Surrogate-model predictions

estimated r2SCAN+rVV10 gives Sb2Te(0001) deposited on tetragonal MoO2(101) an ideal work of separation (W_sep) of 0.75 J m-2.

estimated r2SCAN+rVV10 predicts that Pm-3m TmIn3(110) on I-42d AgInTe2(110) (remark: this method failed a lab check: work of separation) has an ideal work of separation (W_sep) of 1.34 J m-2.

estimated r2SCAN+rVV10 predicts that Fm-3m Al(111) on P4/nmm CuMnAs(100) has an ideal work of separation (W_sep) of 2.09 J m-2.

estimated r2SCAN+rVV10 predicts that RuB2(110) covered by Ga(010) (remark: this method has passed no lab check, and failed one on pairs that react) has a separation work of 2.44 J m-2.

estimated r2SCAN+rVV10 gives TaN(10-10) [P-6m2] deposited on CdBr2(0001) [4H polytype] (remark: this method failed a lab check: work of separation) an ideal work of separation (W_sep) of 0.22 J m-2.

estimated r2SCAN+rVV10 predicts that Mo3B2(100) deposited on VIr3(100) has an ideal work of separation (W_sep) of 6.06 J m-2.

estimated r2SCAN+rVV10 gives V2C(111) deposited on PrCd(100) an ideal work of separation (W_sep) of 3.23 J m-2.

estimated r2SCAN+rVV10 gives NiAs(10-10) deposited on Mn2Au(001) an ideal work of separation (W_sep) of 2.7 J m-2.

estimated r2SCAN+rVV10 gives BaNb7O9(001) deposited on BaMoO3(111) an ideal work of separation (W_sep) of 1.76 J m-2.

estimated r2SCAN+rVV10 predicts that Li(100) deposited on Ta2Te3(20-1) has an ideal work of separation (W_sep) of 1.38 J m-2.

estimated r2SCAN+rVV10 gives PtGe(001) deposited on ScAl3(100) an ideal work of separation (W_sep) of 2.43 J m-2.

estimated r2SCAN+rVV10 gives I41/amd LuPO4(110) on P63/mmc AgCoO2(0001) an ideal work of separation (W_sep) of 0.67 J m-2.

estimated r2SCAN+rVV10 gives YSi(001) deposited on hexagonal GaN(10-10) (remark: this method failed a lab check: work of separation) an ideal work of separation (W_sep) of 2.51 J m-2.

estimated r2SCAN+rVV10 gives SrSn2As2(0001) deposited on Pd3B(010) an ideal work of separation (W_sep) of 1.79 J m-2.

estimated r2SCAN+rVV10 predicts that I41/amd NbBO4(110) on I4/mmm OsAl2(101) has an ideal work of separation (W_sep) of 1.63 J m-2.

estimated r2SCAN+rVV10 predicts that ScAlN2(110) [wurtzite (10-10)] deposited on AlF3(11-20) has an ideal work of separation (W_sep) of 2.36 J m-2.

estimated r2SCAN+rVV10 predicts that PdSi(101) deposited on AgYTe2(101) (remark: this method failed a lab check: work of separation) has an ideal work of separation (W_sep) of 1.35 J m-2.

estimated r2SCAN+rVV10 predicts that Ca3WO6(001) deposited on TlF(001) has an ideal work of separation (W_sep) of 1.21 J m-2.

estimated r2SCAN+rVV10 predicts that cubic TaN(100) deposited on YScO3(001) (remark: this method failed a lab check: work of separation) has an ideal work of separation (W_sep) of 2.47 J m-2.

estimated r2SCAN+rVV10 gives Cu3Au(111) deposited on SrF2(111) (remark: this method failed a lab check: work of separation) an ideal work of separation (W_sep) of 0.47 J m-2.

estimated r2SCAN+rVV10 predicts that TiO2(110) [P4_2/mnm] deposited on RuTe2(110) has an ideal work of separation (W_sep) of 0.69 J m-2.

estimated r2SCAN+rVV10 gives In(110) deposited on KPrO2(10-14) (remark: this method failed a lab check: work of separation) an ideal work of separation (W_sep) of 0.55 J m-2.

estimated r2SCAN+rVV10 predicts that ZnF2(100) deposited on LaTaO4(001) has an ideal work of separation (W_sep) of 1.38 J m-2.

estimated r2SCAN+rVV10 predicts that LiPd(10-11) deposited on TaAs2(20-1) has an ideal work of separation (W_sep) of 2.28 J m-2.

estimated r2SCAN+rVV10 gives Co2FeSi(110) deposited on SrF2(110) (remark: this method failed a lab check: work of separation) an ideal work of separation (W_sep) of 0.98 J m-2.

estimated r2SCAN+rVV10 gives AlGaAs2(100) [zincblende (110)] deposited on Ba2SnO4(001) an ideal work of separation (W_sep) of 0.73 J m-2.

estimated r2SCAN+rVV10 gives TaAs(001) deposited on LiTa3O8(110) (remark: this method failed a lab check: work of separation) an ideal work of separation (W_sep) of 0.62 J m-2.

estimated r2SCAN+rVV10 gives CuAu3(100) deposited on LaCuO2(01-12) (remark: this method failed a lab check: work of separation) an ideal work of separation (W_sep) of 1.22 J m-2.

estimated r2SCAN+rVV10 gives PtSn2(110) deposited on LaCuO3(11-20) an ideal work of separation (W_sep) of 1.8 J m-2.

estimated r2SCAN+rVV10 gives LiCl(110) covered by Cu3Au(111) (remark: this method failed a lab check: a work of adhesion's change between two substrates) a separation work of 0.44 J m-2.

estimated r2SCAN+rVV10 gives Pd3Te2(021) deposited on rhombohedral InSe(0001) (remark: this method failed a lab check: work of separation) an ideal work of separation (W_sep) of 0.51 J m-2.

estimated r2SCAN+rVV10 gives Mo2N(001) covered by Cu3Au(111) (remark: this method has passed no lab check, and failed one on pairs that react) a separation work of 2.94 J m-2.